Estimated by a model fitted to DFT

{"compound": "Pm-3m CoAl(110) on I4/mmm Y2BiO2(103)", "method": "ML-r2SCAN+rVV10", "work of separation [J/m²]": 1.75}